{"formula": "IrSn/BeTe (001) interface", "xc": "ML-r2SCAN with HSE06 band edges", "remark": "this method failed a lab check", "ΦBn [eV]": 1.87}
{"formula": "F-43m CuI (110) with a Fm-3m Rb2O (100) overlayer", "xc": "ML-r2SCAN+rVV10", "remark": "this method failed a lab check", "ideal work of separation [J m⁻²]": 0.30}
{"formula": "Au3Mg6Pd7Sc", "sg": "I4/mmm, No. 139", "xc": "ML-DFT-r2SCAN", "modulus of rigidity [GPa]": 37.0}
{"formula": "As4P7", "sg": "C2/c", "case": "(100) surface", "xc": "ML-DFT-r2SCAN", "valence band maximum below the vacuum level [eV]": 5.46}
{"formula": "Co3GaK4Mo8O32", "sg": "C2/c, No. 15", "case": "temperature: 300", "xc": "ML-DFT-r2SCAN", "isotope-pure κph at T = 300 K, averaged over directions (BTE, r2SCAN) [W m-1 K-1]": 0.96}
{"formula": "BaS4Tm2", "sg": "Cmcm, No. 63", "case": "Mg(Tm)", "xc": "an ML model of the study of a defect (r2SCAN, against HSE06's band edges)", "remark": "further charges may be stable", "ΔHf of the defect at EF = E_VBM + Eg/2 in its most favorable growth limit [eV]": 0.56}
{"formula": "YAg/F-terminated diamond (111) interface", "xc": "ML-DFT-r2SCAN", "interfacial energy γ [J m⁻²]": -5.58}
{"formula": "ordered MoSe1.5S0.5", "sg": "P-6m2, No. 187", "case": "neutral V(S), S-rich growth conditions", "xc": "ML-r2SCAN+rVV10", "defect formation enthalpy ΔHf [eV]": 3.49}
{"formula": "Zn-In-Si-Ga-O glass (cation ratio Zn:In:Si:Ga = 35:32:22:11)", "xc": "ML-r2SCAN+rVV10", "remark": "a learned potential made the glass", "ΔEf [eV per atom]": -2.05}
{"formula": "Sn-Zn-Ga-Al-O glass (cation ratio Sn:Zn:Ga:Al = 47:23:17:13)", "xc": "ML-r2SCAN+rVV10", "remark": "a learned potential made the glass", "density ρ [g/cc]": 5.87}
{"formula": "monolayer phosphorene contacted by TiS2", "xc": "ML-r2SCAN+rVV10 with HSE06 band edges", "remark": "this method failed a lab check", "ΦBn [eV]": 1.31}
{"formula": "CeNa8Pu3S24Sc8", "sg": "P2, No. 3", "xc": "ML-DFT-HSE06", "estimated Eg [eV]": 1.64}